Estimates, from a fitted model

compound | ML-estimated highest zone-centre phonon frequency [cm⁻¹]
AgTe2Cl 200
LiMg0.99Mn0.01O2 648
NaV(EuO3)2 798
InOI 573
trigonal Cs2NiN2 (space group P-3m1) 1093
Na7PN4 832
CuAg(LiO4)2 862
Ca2CdWO6 809